Machine-learning estimates, not calculations

monoclinic ZrO2 (11-1) on Ge2ON2 (110); ML-predicted r²SCAN+rVV10; work of separation W_sep 1.53 J/m2
cubic C (100) on ScAuSn (100); ML-predicted r²SCAN+rVV10; work of separation W_sep 2.5 J/m2